# Approximate values from a learned model for materials that may not exist (not first-principles results)

Compound; Symmetry; Theory; Valence-band hole effective mass [m0]
GeOF3; P212121; ML-r²SCAN; 14.8
Li3U3P2At8I4Cl4; Ima2; ML-r2SCAN+rVV10; 9.4
AgMnHCl6; C2; ML-r2SCAN+U+rVV10; 3.3
SrBiCuSe2S; Cmcm; ML-r²SCAN; 1.54
LiAlP2S6; C2; ML-r2SCAN+rVV10; 1.43
Sr4OCl6; P63mc; ML-r2SCAN+rVV10; 11.0
BaAuF5; C2/m; ML-r²SCAN; 5.3
BiNbO4; Cmcm; ML-r²SCAN; 1.34
In4SnTe4; I-4; ML-r2SCAN+rVV10; 0.64
C8H5Br3FCsO; P-1; ML-r2SCAN+rVV10; 7.7
Sr3LaSb3; P21; ML-r2SCAN+rVV10; 0.49
ThHf2S6; P-31m; ML-r²SCAN; 0.85